The numbers that follow are not calculations or measurements: all are machine-learned estimates of what the specified method would give. Some random noise has been added.

The ML-predicted r2SCAN functional places the interfacial work of separation (both surfaces relaxed, impurity retained by the one that binds it more strongly) for Pb (111) on Hf-terminated HfB2 (0001) (aluminium diboride type) with 10.5 atoms/nm² of P between them (remark: not checked against measurements) at 0.32 J/m2.
Entry for In occupying one Si site at the interface of Si (110) with an overlayer of Mo (remark: an idealized interface): ML-predicted r2SCAN segregation energy (best interface site versus semiconductor bulk, negative values favour pile-up) = -1.12 eV.
Entry for an extra Fe atom between lattice sites added to a complex of one vacancy and one Se on adjoining lattice sites in Si-I: ML-predicted HSE06 incremental binding energy (separate cluster and interstitial minus the combined complex, all neutral) = 3.4 eV.
Question: For a complex of a S atom occupying an O lattice site and a vanadium atom occupying an Al lattice site in θ-Al2O3, what is the binding energy (positive if they attract) (between neutral defects) in ML-predicted HSE06? Answer: -0.7 eV.
ML-predicted HSE06 | a Sn_Ge-S_i pair in zinc-blende Si0.5Ge0.5 (ordered alloy structure) | binding energy (positive if they attract) (between neutral defects) | about 0.1 eV
Q: What is the ML-predicted r2SCAN best-site segregation energy (interface minus semiconductor interior) for the VSi2/SiGe (100) interface with Zn at a site normally held by Si (remark: an idealized interface)? A: -1.0 eV.
The entry for diamond cubic Si (Fd-3m) containing a single Na interstitial attached to a vacancy whose nearest neighbours include four C records the ML-predicted HSE06 trap binding energy (last interstitial only, all species neutral, positive if trapped) as about 4.6 eV.
As for an extra Al atom on the monolayer paired with an extra Ru atom on the monolayer at nearest-neighbour distance in monolayer WSe2, the binding energy (separated minus paired, all defects neutral) with ML-predicted HSE06 comes out at 2.1 eV.
Modelling Cl at a substitutional site paired with Ru at a substitutional site (ClSi–RuSi) in Si-I with ML-predicted HSE06, one finds that the E_bind (positive if bound) for neutral pair from neutral constituents is 2.1 eV.
With the ML-predicted HSE06 functional, the pair binding energy (neutral pair from neutral constituents, energy released on pairing) for As on Ge's site next to interstitial Al in diamond-cubic Ge (Fd-3m) works out to 0.4 eV.
We report the ML-predicted r2SCAN interfacial segregation energy (energy at the preferred interface site, taking the semiconductor interior as zero) for the Zr_i defect at the interface between ZrVSi and Si (110) (remark: an idealized interface) as -1.8 eV.
Turning to a tungsten–silver defect pair (W_i–Ag_i) in quartz-type germanium dioxide, the ML-predicted HSE06 pair binding energy (positive means attraction) for neutral pair from neutral constituents amounts to about 0.3 eV.
Next is a vacant site bordered by one P in substitutional positions in Ge after capturing the O_i defect (remark: all defects neutral), where ML-predicted HSE06 puts the binding energy of the added interstitial at 1.8 eV.
Result for the Al_{i}–Cr_{Si} complex in diamond cubic elemental silicon, ML-predicted HSE06 level, association energy for neutral defects (positive if bound): 3.4 eV.
Evaluating the interfacial dopant segregation energy for S occupying one Ge site at the Ge (100) face beneath a layer of Y (remark: an idealized interface) with ML-predicted r2SCAN gives -4.3 eV.
